Surrogate-model predictions

[ML-r2SCAN+rVV10] ZrRu (100)/BPO4 (100) interface (remark: this method failed a lab check: work of separation): work of separation = 1.6 J/m²
[ML-r2SCAN+rVV10] TmAu (100)/PtSi (011) interface: work of separation = 3.47 J/m²
[ML-r2SCAN+rVV10] Fm-3m NaCl(110) on P-43m Cu3NbSe4(110): work of separation = 0.6 J/m²
[ML-r2SCAN+rVV10] Zr2InN (0001)/Pd2Si (0001) interface: work of separation = 4.4 J/m²
[ML-r2SCAN+rVV10] Fm-3m Co2FeAl(111) on P4/mbm Nb3B2(111): work of separation = 4.66 J/m²
[ML-r2SCAN+rVV10] ScRh3 (100)/Zr3Te (110) interface: work of separation = 5.63 J/m²
[ML-r2SCAN+rVV10] Ca3WO6 (10-1)/Nd2O2Se (01-11) interface: work of separation = 1.42 J/m²
[ML-r2SCAN+rVV10] Pm-3m BaNbO3(100) on R-3m AgScO2(01-12) (remark: this method failed a lab check: work of separation): work of separation = 1.37 J/m²
[ML-r2SCAN+rVV10] CaSb2O6 (10-11)/cubic ZrO2 (110) interface: work of separation = 1.89 J/m²
[ML-r2SCAN+rVV10] Pd2Ge (10-10)/Ni (111) interface: work of separation = 3.46 J/m²
[ML-r2SCAN+rVV10] Fm-3m Th(110) on Fd-3m Lu2Sn2O7(110) (remark: this method failed a lab check: work of separation): work of separation = 4.51 J/m²
[ML-r2SCAN+rVV10] TmAu (110)/Sr3GeO (100) interface (remark: this method failed a lab check: work of separation): work of separation = 1.16 J/m²
[ML-r2SCAN+rVV10] Ru4Si3 (010)/Ba2TiSi2O8 (100) interface (remark: this method failed a lab check: work of separation): work of separation = 0.92 J/m²
[ML-r2SCAN+rVV10] P21/m NbSe3(001) on P63/mmc Co(10-10): work of separation = 1.94 J/m²
[ML-r2SCAN+rVV10] Y2O3 (110)/polar orthorhombic ZrO2 (110) interface: work of separation = 3.18 J/m²
[ML-r2SCAN+rVV10] WSi2 (001)/In2Ge2O7 (010) interface (remark: this method failed a lab check: work of separation): work of separation = 2.56 J/m²
[ML-r2SCAN+rVV10] Cs2TeCl6 (110)/K3AuO (110) interface: work of separation = 0.3 J/m²
[ML-r2SCAN+rVV10] Ni3N (0001)/ZrMo2O8 (20-1) interface (remark: this method failed a lab check: work of separation): work of separation = 1.58 J/m²
[ML-r2SCAN+rVV10] P63/mmc Hf(0001) on Pm-3m BaMoO3(111): work of separation = 3.07 J/m²
[ML-r2SCAN+rVV10] V5Si3 (110)/orthorhombic perovskite BaTiO3 (010) interface (remark: this method failed a lab check: work of separation): work of separation = 1.88 J/m²
[ML-r2SCAN+rVV10] Ni2In3 (10-10)/zinc-blende BN (111)A interface (remark: this method failed a lab check: work of separation): work of separation = 2.13 J/m²
[ML-r2SCAN+rVV10] I4/mmm Pa(110) on Fm-3m CoSi2(110): work of separation = 3.97 J/m²
[ML-r2SCAN+rVV10] BiInO3 (100)/Lu2Ti2O7 (110) interface: work of separation = 1.19 J/m²
[ML-r2SCAN+rVV10] P42/mnm IrO2(110) on I4/m Ta4N5(001): work of separation = 3.75 J/m²